formula & space group & system & method & remark & result \\
\hline
vanadium telluride (V$_{2}$Te$_{3}$) & C2/m & - & ML-r²SCAN+D4 & - & formation energy -0.51 eV per atom \\
calcium & Im$\bar{3}$m & iron dissolved at low concentration & ML-r2SCAN & - & heat of solution from its element 1.30 eV \\
Ta3O7F & Cm & - & ML-r2SCAN & - & hole mass 3.09 m_e \\
InPO$_{2}$ & C2/m & - & ML-r²SCAN+U & - & shear modulus 25.6 GPa \\
Sc2RuIr & R-3m & (01-15) surface & an ML model of the study of adsorption in HSE06+D4 (starting from r²SCAN's structures) & - & adsorption energy of H by HSE06+D4 -1.36 eV \\
SrGa2Te4 & I422 & - & ML-HSE06 & - & electronic permittivity 7.95 \\
YDy(BO$_{3}$)$_{2}$ & R$\bar{3}$ & - & ML-HSE06 & 4f levels left out & predicted band gap 6.93 eV \\
DyBeGe & P-6m2 & neutral Ge vacancy, Ge-rich & ML-r2SCAN & - & formation energy 3.86 eV \\